# Surrogate-model predictions for known or invented materials

ML-r2SCAN run on AlPd5Nb [P4/mmm] finished: product of resistivity and electron mean free path along the least favourable axis = 37.2 ×10⁻¹⁶ Ω m²
ML-r2SCAN run on Ga2Rh3Ir [P-3m1] finished: product of resistivity and electron mean free path along the least favourable axis = 17.4 ×10⁻¹⁶ Ω m²
ML-r2SCAN run on Ga4Rh3IrSr2 [P-4m2] finished: product of resistivity and electron mean free path along the least favourable axis = 42.9 ×10⁻¹⁶ Ω m²
ML-r2SCAN run on ZnCu2Y3 [P-3m1] finished: product of resistivity and electron mean free path along the least favourable axis = 16.4 ×10⁻¹⁶ Ω m²
ML-r2SCAN run on FeLa4Ge3 [Pmm2] finished: product of resistivity and electron mean free path along the least favourable axis = 100 ×10⁻¹⁶ Ω m²
ML-r2SCAN run on Pd2RhGa3 [Cm] finished: product of resistivity and electron mean free path along the least favourable axis = 17.0 ×10⁻¹⁶ Ω m²
ML-r2SCAN+rVV10 run on ThIAl [P21/m] finished: product of resistivity and electron mean free path along the least favourable axis = 344 ×10⁻¹⁶ Ω m²
ML-r2SCAN run on AlAg5Mg6 [P2/m] finished: product of resistivity and electron mean free path along the least favourable axis = 13.5 ×10⁻¹⁶ Ω m²
ML-r2SCAN run on PtTa8 [I4/mmm] finished: product of resistivity and electron mean free path along the least favourable axis = 14.2 ×10⁻¹⁶ Ω m²
ML-r2SCAN run on RhNi2MnC [P4/mmm] finished: product of resistivity and electron mean free path along the least favourable axis = 16.9 ×10⁻¹⁶ Ω m²
ML-r2SCAN run on SnNi6Cu6CrTe4 [P1] finished: product of resistivity and electron mean free path along the least favourable axis = 59 ×10⁻¹⁶ Ω m²
ML-r2SCAN+rVV10 run on SbTeSe3 [P21/m] finished: product of resistivity and electron mean free path along the least favourable axis = 225 ×10⁻¹⁶ Ω m²
ML-r2SCAN run on AlZr2N [P63/mmc] finished: product of resistivity and electron mean free path along the least favourable axis = 19.7 ×10⁻¹⁶ Ω m²
ML-r2SCAN run on Sn5Ni2Y [Immm] finished: product of resistivity and electron mean free path along the least favourable axis = 23.0 ×10⁻¹⁶ Ω m²
ML-r2SCAN run on Pd14Cu4Fe3Cr [I4] finished: product of resistivity and electron mean free path along the least favourable axis = 20.7 ×10⁻¹⁶ Ω m²
ML-r2SCAN run on FeV2B2 [Cmmm] finished: product of resistivity and electron mean free path along the least favourable axis = 14.7 ×10⁻¹⁶ Ω m²
ML-r2SCAN run on Zn2W5GeB2 [P4/mbm] finished: product of resistivity and electron mean free path along the least favourable axis = 31.3 ×10⁻¹⁶ Ω m²
ML-r2SCAN run on In5Al6Ge [Immm] finished: product of resistivity and electron mean free path along the least favourable axis = 8.6 ×10⁻¹⁶ Ω m²
ML-r2SCAN run on CoYGeH [P4/nmm] finished: product of resistivity and electron mean free path along the least favourable axis = 40.7 ×10⁻¹⁶ Ω m²
ML-r2SCAN run on In4Y2CaBa [Amm2] finished: product of resistivity and electron mean free path along the least favourable axis = 44.5 ×10⁻¹⁶ Ω m²
ML-r2SCAN run on PdRu2Ta [P4/mmm] finished: product of resistivity and electron mean free path along the least favourable axis = 8.7 ×10⁻¹⁶ Ω m²
ML-r2SCAN run on InNi4Pr2Ge3 [P-4m2] finished: product of resistivity and electron mean free path along the least favourable axis = 20.4 ×10⁻¹⁶ Ω m²
ML-r2SCAN run on Ga5AuTi6 [Immm] finished: product of resistivity and electron mean free path along the least favourable axis = 33.2 ×10⁻¹⁶ Ω m²
ML-r2SCAN run on Zr2GaNb [I4/mmm] finished: product of resistivity and electron mean free path along the least favourable axis = 14.2 ×10⁻¹⁶ Ω m²
ML-r2SCAN run on Co7Fe2Ni3 [R-3m] finished: product of resistivity and electron mean free path along the least favourable axis = 9.2 ×10⁻¹⁶ Ω m²
ML-r2SCAN run on PtFeGe [P4/nmm] finished: product of resistivity and electron mean free path along the least favourable axis = 26.9 ×10⁻¹⁶ Ω m²
ML-r2SCAN run on Al2InLa5 [I4/mcm] finished: product of resistivity and electron mean free path along the least favourable axis = 42.1 ×10⁻¹⁶ Ω m²
ML-r2SCAN run on ZnLi12Ti3 [P4/mmm] finished: product of resistivity and electron mean free path along the least favourable axis = 66 ×10⁻¹⁶ Ω m²
ML-r2SCAN run on AlMn3O [Cmcm] finished: product of resistivity and electron mean free path along the least favourable axis = 47.3 ×10⁻¹⁶ Ω m²
ML-r2SCAN run on Pd3Ga [Pnma] finished: product of resistivity and electron mean free path along the least favourable axis = 21.7 ×10⁻¹⁶ Ω m²
ML-r2SCAN run on YNiAl4 [Pmma] finished: product of resistivity and electron mean free path along the least favourable axis = 21.2 ×10⁻¹⁶ Ω m²
ML-r2SCAN run on PdCoGa10Y6 [C2] finished: product of resistivity and electron mean free path along the least favourable axis = 42.6 ×10⁻¹⁶ Ω m²